A fitted model's guesses for real and hypothetical materials (not first-principles results):

[ML-r2SCAN] Ag15Sn3Au2 (I-42d): plasma frequency = 5.20 eV
[ML-r2SCAN] SrRu2Al10 (Cmcm): plasma frequency = 2.21 eV
[ML-r2SCAN] Rh9Ni2Zn (P4/mmm): plasma frequency = 4.86 eV
[ML-r2SCAN] Hf3Nb3Zn11Co11 (F-43m): plasma frequency = 1.75 eV
[ML-r2SCAN] AlZnPd2Au6 (P-1): plasma energy in r2SCAN = 6.01 eV
[ML-r2SCAN] FeNi2IrW2 (P2_1): plasma frequency = 2.64 eV
[ML-r2SCAN] Ca2PtAg (Fm-3m): plasma frequency = 5.73 eV
[ML-r2SCAN] Ni8Ga2Rh (Immm): plasma frequency = 3.72 eV
[ML-r2SCAN] Mn5FeIr3 (Cmcm): plasma frequency = 2.74 eV
[ML-r2SCAN] ScHfSe3 (C2/m): plasma frequency = 3.42 eV
[ML-r2SCAN] CuNi3Sn2Te4Se4 (Imm2): plasma frequency = 2.08 eV
[ML-r2SCAN] Ba3Pd4Ru5RhAu (Pmmm): plasma frequency = 3.39 eV
[ML-r2SCAN] Ni10Sn2Ir9Pt3Rh9 (P-3): plasma frequency = 3.21 eV
[ML-r2SCAN] BaSrNAl (Amm2): plasma frequency = 2.12 eV
[ML-r2SCAN] Pr3Ir2Ag (P4/mmm): plasma frequency = 4.04 eV
[ML-r2SCAN] Co2RhPt8 (C2/m): plasma frequency = 4.18 eV
[ML-r2SCAN] Y2Ag3Zn (Pmm2): plasma frequency = 4.70 eV
[ML-r2SCAN] AuCoC (P-62m): plasma frequency = 2.56 eV
[ML-r2SCAN] HfZrTlPd9 (P6_3/mmc): plasma frequency = 3.26 eV
[ML-r2SCAN] In10Ga4Ag3Sn2Pt5 (P4/mmm): plasma frequency = 5.34 eV
[ML-r2SCAN] Sb2ZrFe9 (R-3m): plasma frequency = 2.90 eV
[ML-r2SCAN] NbWB2 (Amm2): plasma frequency = 6.41 eV
[ML-r2SCAN] Ga3Cu9Pt4Rh3 (P4mm): plasma frequency = 4.45 eV
[ML-r2SCAN] Ta2Mn3Ni (R-3m): plasma frequency = 2.34 eV